YNb$_3$Se$_4$ (space group Pmm2, #25) / ML-r²SCAN / Drude plasma energy ħΩ_p 1.8 eV
YbInTc$_3$Os (space group P1, #1) / ML-r²SCAN / Drude plasma energy ħΩ_p 2.8 eV
Hf$_5$N$_6$ (space group P6$_3$/mcm, #193) / ML-r2SCAN, from the Fermi surface / mean plasma energy ħω_p 3.0 eV
K3Ta9Si6P3Pt3W (space group C2/m) / ML-r²SCAN / Drude plasma energy ħΩ_p 2.5 eV
YZr2GeSi (space group I4mm) / ML-r²SCAN / Drude plasma energy ħΩ_p 3.2 eV
TiMnRhPt (space group I-4m2) / ML-r²SCAN / Drude plasma energy ħΩ_p 3.8 eV
In4AgPd7Pt4 (space group Pm) / ML-r²SCAN / Drude plasma energy ħΩ_p 4.6 eV
Al$_{12}$Co$_2$CuOs$_{15}$ (space group Pnma, #62) / ML-r²SCAN / Drude plasma energy ħΩ_p 3.7 eV
Sr6Ga8Cu7Pd7 (space group C2/m) / ML-r²SCAN / Drude plasma energy ħΩ_p 3.7 eV
Ca$_8$ZrVSi$_3$Sb (space group R$\bar{3}$, #148) / ML-r²SCAN / Drude plasma energy ħΩ_p 1.0 eV
Sr$_5$ZrSb$_6$ (space group C2/m, #12) / ML-r2SCAN+rVV10 / Drude plasma energy ħΩ_p 2.3 eV
Mg$_3$LuGa$_3$ (space group C2/m, #12) / ML-r²SCAN / Drude plasma energy ħΩ_p 4.1 eV
ordered Al$_{0.8125}$In$_{0.1875}$ (space group Amm2, #38) / ML-r²SCAN / Drude plasma energy ħΩ_p 8.8 eV
Sc$_5$NbN$_4$ (space group P4/mmm, #123) / ML-r²SCAN / Drude plasma energy ħΩ_p 3.3 eV
Ti$_3$InBi$_2$Pt$_2$ (space group I4/mmm, #139) / ML-r²SCAN / Drude plasma energy ħΩ_p 2.7 eV
BSn3 (space group I-42m) / ML-r²SCAN / Drude plasma energy ħΩ_p 3.6 eV
Ba$_5$Zn$_4$Ga (space group P4/mmm, #123) / ML-r²SCAN / Drude plasma energy ħΩ_p 4.0 eV
La$_8$ZrMnSb$_{14}$PdPt$_{18}$ (space group P1, #1) / ML-r²SCAN / Drude plasma energy ħΩ_p 2.2 eV
Y$_3$Ni$_2$Pb$_2$ (space group Immm, #71) / ML-r²SCAN / Drude plasma energy ħΩ_p 2.8 eV
Y14Bi2Sb4TeSeS6 (space group C2/m) / ML-r2SCAN+rVV10 / Drude plasma energy ħΩ_p 3.3 eV
YbLa$_2$Te$_3$ (space group Immm, #71) / ML-r2SCAN+rVV10 / Drude plasma energy ħΩ_p 2.6 eV
ScPd$_6$Pt$_5$ (space group P3m1, #156) / ML-r²SCAN / Drude plasma energy ħΩ_p 4.6 eV
Ba$_9$Re$_2$Ge$_3$N$_6$ (space group P$\bar{1}$, #2) / ML-r²SCAN / Drude plasma energy ħΩ_p 1.0 eV
La3Sn (space group C2221) / ML-r²SCAN / Drude plasma energy ħΩ_p 1.9 eV
TaCrPd$_4$Au$_{10}$ (space group I$\bar{4}$3m, #217) / ML-r²SCAN / Drude plasma energy ħΩ_p 3.6 eV
Rh2VSi3 (space group P63/mmc) / ML-r²SCAN / Drude plasma energy ħΩ_p 3.3 eV
La5Ag (space group Cm) / ML-r²SCAN / Drude plasma energy ħΩ_p 2.3 eV
Y$_6$RhAg$_2$ (space group P$\bar{1}$, #2) / ML-r²SCAN / Drude plasma energy ħΩ_p 1.8 eV
Sr$_2$YPd$_4$Ge$_3$ (space group P$\bar{4}$m2, #115) / ML-r²SCAN / Drude plasma energy ħΩ_p 3.4 eV
Fe6CoTi (space group P4/mmm) / ML-r²SCAN / Drude plasma energy ħΩ_p 4.6 eV
Zr$_{12}$Sc$_4$Fe$_3$Pd$_4$Rh (space group P$\bar{4}$m2, #115) / ML-r²SCAN / Drude plasma energy ħΩ_p 2.5 eV
W$_3$Rh (space group Pm$\bar{3}$n, #223) / ML-r²SCAN / Drude plasma energy ħΩ_p 4.4 eV